Surrogate-model predictions for possibly hypothetical materials (not first-principles results):

* 1L-ZrNCl in contact with 1T-TaS2: ML-r2SCAN+rVV10 with HSE06 band edges (remark: this method failed a lab check) Schottky barrier Φ_n 0.66 eV
* monolayer SnSe on 1T-TaS2: ML-r2SCAN+rVV10 with HSE06 band edges (remark: this method failed a lab check) Schottky barrier Φ_n 1.49 eV